These calculated values have been blurred a little, so none is exact.

Modelling P-4m2 InGaAs2(100) [zincblende (110)] on F-43m TiCoSb(110) with approximate r²SCAN+rVV10 with HSE06 band edges, one finds that the electron barrier from TiCoSb into InGaAs2 is -0.9 eV.
Checked the approximate r²SCAN lowest site segregation energy ΔE_seg for La in Mo at 900 K and got about -2.8 eV.
If you need the (+/-) CTL above the VBM for P on N's site next to interstitial F in wurtzite GaN (P63mc), approximate HSE gives 1.0 eV.
According to approximate HSE, the binding energy of the complex for E_F at the VBM (isolated defects minus complex) for the (P_{C} + Si_{C}) complex in 4H-SiC (P63mc, #186) equals about -0.4 eV.
The short answer is that the approximate r²SCAN+rVV10 with HSE06 band edges electron Schottky barrier for MgPdF6(01-12) covered by MoSi2(001) (remark: this method failed a lab check: a barrier's change between two metals on one substrate) is about 0.6 eV.
We report the approximate r²SCAN binding energy of the complex for (Al_{Si}-C_{N})[2-] from Al_{Si}[-] + C_{N}[-] (isolated defects minus complex) for the (Al_{Si} + C_{N}) complex in beta-Si3N4 (P63/m, #176) as about -1.18 eV.
If you need the metastable (0/-) CTL above the VBM for the (V_{Si} + V_{Si}) complex in zinc-blende SiC (remark: v_Si–v_Si(0) can rearrange into a lower defect), approximate HSE gives about 1.86 eV.
At the approximate r²SCAN level, the lowest energy found relative to the nearest-neighbour configuration for defects 4.54 Å apart in charge state +2 for the (Ge_{Ga} + S_{N}) complex in GaN is about -0.37 eV.
The value we adopt for the approximate HSE binding energy of the complex for (F_{S}-O_{S})[0] from F_{S}[0] + O_{S}[0] (isolated defects minus complex) of the (F_{S} + O_{S}) complex in 2H-MoS2 (P63/mmc, #194) is 0.02 eV.
Approximate HSE | the (Al_{Sn} + Zn_{Sn}) complex in tetragonal rutile SnO2 (remark: the host may rearrange around Al_Sn–Zn_Sn(-1)) | (-/2-) CTL below the CBM | about 1.00 eV
Modelling Ar hopping between interstitial positions in fluorite-type CaF2 (q = 0) with approximate r²SCAN, one finds that the three-dimensional migration energy is 0.9 eV.
Checked the approximate r²SCAN three-dimensional migration energy for F hopping between interstitial positions in tetragonal ZrO2 (q = -1) (remark: With this defect the whole of the smaller supercell can distort from the tetragonal structure, and fall in r2SCAN by 0.4 eV) and got 1.4 eV.
Our approximate r²SCAN estimate of the energy difference (Ge site in the 3rd atomic plane of Si0.25Ge0.75 minus main interface site) for the Ge/Si0.25Ge0.75(001) heterojunction with an interfacial Ge or Si atom replaced by As (1.59·10¹⁴ at./cm²) (remark: the alloy is an ordered stand-in) is about -0.01 eV.
If you need the relative energy when substituting for Ga in the 8th GaAs atomic layer (main interface site = 0) for B in place of Ga or In at the interface of In0.5Ga0.5P on GaAs(001) (1.56×10¹⁴ per cm²), approximate r²SCAN gives about 0.11 eV.
The approximate r²SCAN (Ansatz, on VASP's structure, k points: 4) prediction for the Φ_Bn shift of Se for Ge in plane 3 (site 3, with 3 Ge and 1 Si as neighbours) at a contact of amorphous Ti0.62(Si,Ge)0.38 on Si0.5Ge0.5, sample 4 is about -0.2 eV.
